ML-r²SCAN+rVV10 predicts that the Cr(110)–LiAlO2(100) (γ-LiAlO2 structure) interface (remark: this method failed a lab check) has an interfacial cleavage energy of 0.86 J/m^2. ML-r²SCAN with HSE06's shift predicts that amorphous 80.4SnO2-5.8Nb2O5-9.5SiO2-4.2GeO2 (mol%) (remark: a learned potential made the glass; this method failed a lab check) has an estimated Tauc bandgap Eg of 2.96 eV. ML-r2SCAN gives V3Sb deposited on a-Al2O3 (remark: a learned potential made the glass; this method failed a lab check) an EWF of 4.15 eV. ML-r²SCAN with hybrid band edges predicts that amorphous BN on GaN (remark: a learned potential made the glass; this method failed a lab check) has a conduction band offset (BN relative to GaN) of 3.18 eV.